Approximate values: calculated results with some random noise added.

If approximate r²SCAN+rVV10 with HSE06 band edges is used for the Al2O3(100) (C2/m)/KrF2(112) (I4/mmm) heterointerface, the resulting CBM of Al2O3 relative to KrF2 is about 4.3 eV.
As for a defect pair of Ge at the Si position and a vacant C site (Ge(Si)–Vac(C)) in 4H-carborundum (P63mc), the binding energy of the complex (neutral pair from neutral constituents, positive = bound) with approximate HSE06 comes out at 0.9 eV.
In the approximate r2SCAN description of C migration by the vacancy mechanism in TaN (P-6m2, WC-type, on N's site, paired with a vacancy of N), the highest transition state energy for dopant hopping is about 4.14 eV.
Property: migration energy for two-dimensional diffusion in the (0 0 1) plane; system: migration of the Al(Ta)–Vac(Ta) pair in WC-type tantalum mononitride (remark: 2 of the search's elastic bands or relaxations gave no result, which could hide a lower path); approximate r2SCAN value: 3.37 eV.
Question: For Sb substituting for Si in plane 1 (site 1, 4 Si neighbors) at the a-Ti0.50Si0.50/Si interface, sample 20, what is the energy of segregation from the bulk in approximate r²SCAN (VASP, unrelaxed, spin orbit: False)? Answer: about -0.51 eV.
For a bilayer with W0.25Mo0.75Te2 on top of PtTe2 (remark: this method failed a lab check: barrier for holes), approximate r²SCAN+rVV10 with HSE06 band edges gives the VBM of PtTe2 relative to Mo0.75W0.25Te2 as about 1.00 eV.
